Compound, Symmetry, Case, Method, IP [eV]
Bi2Te3(0001) slab, "R-3m, No. 166", from the bulk band edges, ML-r2SCAN+rVV10, 5.2
ZnTa3La3O13(121) slab, "Immm, No. 71", from the bulk band edges, ML-HSE06 hybrid DFT, 7.3
W2CrYO8(100) slab, "P2/c, No. 13", from the bulk band edges, ML-r2SCAN+U, 3.7
CaK2P2O6(100) slab, "C2/m, No. 12", from the bulk band edges, ML-r2SCAN meta-GGA, 4.8